Surrogate-model predictions for real and hypothetical materials (not simulated directly):

- trigonal SnC₁₂H₁₂ (P31c, No. 159): ML-r2SCAN mean electron effective mass 1.42 electron masses
- orthorhombic CoMg₁₄O₁₆V (Pmmm, No. 47): ML-r2SCAN+U mean electron effective mass 19.2 electron masses
- orthorhombic BaTe₄Y₂ (Pnma, No. 62): ML-r2SCAN+rVV10 mean electron effective mass 0.44 electron masses
- Ba3MgU2S10 (P21): ML-r2SCAN mean electron effective mass 15.2 electron masses
- Ce2Tl2SnTe2Se4 (P-3): ML-HSE06 with spin-orbit coupling where it matters mean electron effective mass 4.6 electron masses
- orthorhombic AsFZn₂ (Pmma, No. 51): ML-r2SCAN+rVV10 mean electron effective mass 0.196 electron masses
- triclinic Gd₃N₃SeZn (P1, No. 1): ML-HSE06 with spin-orbit coupling where it matters, over all directions mean electron effective mass 0.59 electron masses
- triclinic C₂₅H₂₀P₂O₈ (P1, No. 1): ML-r2SCAN+rVV10 mean electron effective mass 9.4 electron masses
- monoclinic B₂InMoO₆ (C2/c, No. 15): ML-r2SCAN mean electron effective mass 0.71 electron masses
- Rb2Zn3(P2O7)2 (Pmc21): ML-r2SCAN mean electron effective mass 0.53 electron masses
- Ba4Mg6Pt5O20 (R3): ML-r2SCAN mean electron effective mass 3.6 electron masses
- monoclinic AgCl₈K₂Tc (P2/m, No. 10): ML-r2SCAN+U mean electron effective mass 2.17 electron masses